Rough figures, taken from calculations and perturbed at random.

With exchange and correlation described by approximate r²SCAN, the (0/−1) charge transition level above the VBM for the P–vacancy pair in carbon (Fd-3m) is 0.6 eV.
With the approximate r²SCAN functional, the substitutional dopant energy in the sixth silicon atomic layer from the interface, referenced to the primary interface site for Te replacing Ge or Si at the interface between Ge and the Si(001) substrate (1.69×10¹⁴/cm²) works out to 0.0 eV.
In the approximate HSE description of As on Si's site next to a vacancy of Si in zinc-blende SiGe (F-43m, an ordered alloy) (remark: As_Si–v_Si(0) can rearrange into a lower defect), the E_bind (neutral defects, positive if bound) is 0.99 eV.
Approximate HSE predicts the E_bind (neutral defects, positive if bound) for a defect pair of a substitutional B impurity at the C site and a substitutional Cl impurity at the C site in 4H-silicon carbide to be 2.92 eV.
